# Machine-learning estimates for known or invented materials

Formula  Space group  System  Theory  Remark  Result
As7 Cr3 Te14(0001) slab  R-3, #148  -  ML-r²SCAN+rVV10  -  surface energy 0.19 J/m2
glassy Se-Te-As-Si (21 at.% Te, 15 at.% As and 7 at.% Si, balance Se)  -  -  an ML model of a learned potential  -  density 4.35 g/cm³
ordered Ga1.5Al0.5O3  P-1, #2  Si-for-Ga substitution  ML-DD-RSH-CAM  further charges may be stable  transition level above valence band (+1/0) 6.26 eV
Ga1 Hf2 Ru5 Si2  P6_3mc, #186  neutral missing Si atom, Si-rich growth conditions  ML-DFT-r2SCAN  -  formation energy 3.89 eV
Ba3 Hf2 K1 Nb1 O10  C2, #5  -  ML-DFT-r2SCAN  -  hole mass 2.90 m_e
amorphous Si70Zr30 oxynitride with 51% N  -  -  ML-r²SCAN+rVV10  a learned potential made the glass  density 3.67 g/cm³
Ba1 Bi2 O6  P-31m, #162  interstitial H atom  an ML model of the study of a defect (r²SCAN, against HSE06's band edges)  further charges may be stable  defect's formation energy in mid-gap, under the growth that favours it -0.39 eV
CaTa4O11  P6322  -  ML-DFT-r2SCAN  without LO-TO splitting  highest zone-center phonon frequency 926 cm-1